Within ML-r2SCAN with HSE06 band edges, sulfur-site nitrogen (N(S)) in rhombohedral cobalt indium tin sulfide Co₃InSnS₂ (R3̄m) (remark: further charges may be stable) is found to have a charge-state transition level (0/−1) referenced to the VBM of 0.25 eV. Within ML-r2SCAN meta-GGA, the (001) surface of LiReO3 (Pnna) is found to have an E_surf of 1.12 J/m². Within ML-r2SCAN meta-GGA, amorphous Si–Y–La–O (16.2 at.% Si, 13.2 at.% Y, 7.4 at.% La and 63.2 at.% O) (remark: a learned potential made the glass) is found to have a formation energy per atom of -3.44 eV/atom. Within ML-r2SCAN meta-GGA, the (021) surface of Ni3Ga5 (Cmcm) is found to have a work function Φ of 4.45 eV.